Estimates, from a fitted model

# ML-estimated bandgap [electronvolts]; ML-estimated thermal conductivity [W/(cm K)]; ML-estimated bulk modulus [GPa]; ML-estimated elastic modulus [GPa]; ML-estimated Debye temperature θ_D [kelvins]
Y3In0.1Ga0.9S6 is 2.84, 0.018, 75, 82, 320
Li4.47Fe0.53TeO6 is 2.91, 0.029, 97, 144, 570
Cu3TaS3.25Se0.75 is 2.65, 0.028, 46.1, 63, 260
Ba1.9Sr0.1In2Se5 is 2.18, 0.0060, 37.6, 47.3, 190
DyH3 is 2.55, 0.065, 89, 133, 430
Ga0.97Hg0.03Sb0.9Te0.1 is 0.68, 0.057, 56, 75, 250
BiIn1.96Al0.04GaS6 is 1.85, 0.008, 38.8, 53, 230
Sr3Ni0.01Cd0.99PtO6 is 2.56, 0.015, 127, 143, 370
SnZr0.51Ti0.49Te3 is 0.16, 0.0068, 30.7, 48.2, 180
Cs2CdSe1.94S0.06O6 is 4.73, 0.009, 35.9, 45.4, 230
AlVS4 is 1.54, 0.029, 24.1, 36.2, 270
Nd3MoO7 is 1.77, 0.015, 117, 153, 410
Sn2SbS1.4Se0.6I3 is 1.56, 0.0046, 20.7, 25.7, 150
CoTeSb is 0.26, 0.054, 99, 163, 330
B14H4F5S2 is 4.34, 0.041, 19.4, 31.8, 380
ZrP12 is 0.78, 0.044, 41.6, 81, 380